crystal; symmetry; case; functional; remark; defect formation energy at the valence band maximum (q = 0) [eV]
Sr2AlGeP; P21/m; La on Sr's site, in the growth that favours it most; ML-r2SCAN+rVV10 with HSE06 band edges; further charges may be stable; 0.5
Na2LiMoN3; P-1, #2; Na antisite on the N site (Na_N), optimal growth conditions for forming the defect; ML-r2SCAN with HSE06 band edges; further charges may be stable; 2.7